{"compound": "YC2 on Si(001)", "method": "ML-DFT-r2SCAN", "specific interfacial energy [J m⁻²]": 0.2}
{"compound": "LaSi2 on CdS(000-1)", "method": "ML-DFT-r2SCAN", "specific interfacial energy [J m⁻²]": -1.5}
{"compound": "V₃B₂ on top of Ga₂AsP(110)", "method": "ML-DFT-r2SCAN", "specific interfacial energy [J m⁻²]": 1.4}
{"compound": "NbAu₂ on top of InGaAs₂(001)", "method": "ML-DFT-r2SCAN", "specific interfacial energy [J m⁻²]": 1.0}
{"compound": "Ta₅B₆ on top of AlN(0001̄)", "method": "ML-DFT-r2SCAN", "specific interfacial energy [J m⁻²]": 2.9}
{"compound": "TiCu on top of ZnTe(001)", "method": "ML-DFT-r2SCAN", "specific interfacial energy [J m⁻²]": 0.3}
{"compound": "Bi on top of CdSe(0001)", "method": "ML-DFT-r2SCAN", "specific interfacial energy [J m⁻²]": 0.4}
{"compound": "Ir₂P on top of CdS(0001̄)", "method": "ML-DFT-r2SCAN", "specific interfacial energy [J m⁻²]": 1.0}
{"compound": "VPd₃ on top of β-Ga₂O₃(100)", "method": "ML-DFT-r2SCAN", "specific interfacial energy [J m⁻²]": 1.4}
{"compound": "VB on top of BAs(001)", "method": "ML-DFT-r2SCAN", "specific interfacial energy [J m⁻²]": 2.4}
{"compound": "W2B on SiGe(001)", "method": "ML-DFT-r2SCAN", "specific interfacial energy [J m⁻²]": 1.8}
{"compound": "Ti₂N on top of 4H-SiC(0001)", "method": "ML-DFT-r2SCAN", "specific interfacial energy [J m⁻²]": 1.7}
{"compound": "WNi4 on InGaP2(110)", "method": "ML-DFT-r2SCAN", "specific interfacial energy [J m⁻²]": 0.3}
{"compound": "YPt2 on CdS(10-10)", "method": "ML-DFT-r2SCAN", "specific interfacial energy [J m⁻²]": -0.2}
{"compound": "ScNi₂Ga on top of 3C-SiC(001)", "method": "ML-DFT-r2SCAN", "specific interfacial energy [J m⁻²]": 1.3}
{"compound": "NiAl on top of Si(110), with Li segregation", "method": "ML-DFT-r2SCAN", "specific interfacial energy [J m⁻²]": 0.9}
{"compound": "Nb₄N₅ on top of diamond(110)", "method": "ML-DFT-r2SCAN", "specific interfacial energy [J m⁻²]": 4.4}
{"compound": "Sc₃Si₅ on top of H-terminated diamond(001)", "method": "ML-DFT-r2SCAN", "specific interfacial energy [J m⁻²]": 1.5}
{"compound": "PtGe₂ on top of Si(111), with Er segregation", "method": "ML-DFT-r2SCAN", "specific interfacial energy [J m⁻²]": -0.1}
{"compound": "ErPt₂ on top of β-Ga₂O₃(010)", "method": "ML-DFT-r2SCAN", "specific interfacial energy [J m⁻²]": -0.2}
{"compound": "Sc5Si3 on Si(111), with segregated Bi", "method": "ML-DFT-r2SCAN", "specific interfacial energy [J m⁻²]": 0.8}
{"compound": "Pd₃B on top of InGaAs₂(110)", "method": "ML-DFT-r2SCAN", "specific interfacial energy [J m⁻²]": 0.3}
{"compound": "V2Ga5 on ZnO(0001)", "method": "ML-DFT-r2SCAN", "specific interfacial energy [J m⁻²]": 0.6}
{"compound": "Ta₅Si₃ on top of CdZnTe₂(001)", "method": "ML-DFT-r2SCAN", "specific interfacial energy [J m⁻²]": 1.4}
{"compound": "TaPd₂ on top of BeTe(001)", "method": "ML-DFT-r2SCAN", "specific interfacial energy [J m⁻²]": 1.0}
{"compound": "VH₂ on top of ZnS(110)", "method": "ML-DFT-r2SCAN", "specific interfacial energy [J m⁻²]": 1.0}
{"compound": "PtSn4 on ZnS(110)", "method": "ML-DFT-r2SCAN", "specific interfacial energy [J m⁻²]": 0.8}
{"compound": "V on top of ZnO(101̄0)", "method": "ML-DFT-r2SCAN", "specific interfacial energy [J m⁻²]": -1.0}
{"compound": "MoSi₂ on top of AlGaN₂(0001)", "method": "ML-DFT-r2SCAN", "specific interfacial energy [J m⁻²]": 2.2}
{"compound": "Ru on top of CdSe(101̄0)", "method": "ML-DFT-r2SCAN", "specific interfacial energy [J m⁻²]": 1.6}
{"compound": "α-FeSi₂ on top of 4H-SiC(0001̄)", "method": "ML-DFT-r2SCAN", "specific interfacial energy [J m⁻²]": 1.5}
{"compound": "TiAl₃ on top of Ga₂AsSb(001)", "method": "ML-DFT-r2SCAN", "specific interfacial energy [J m⁻²]": 1.0}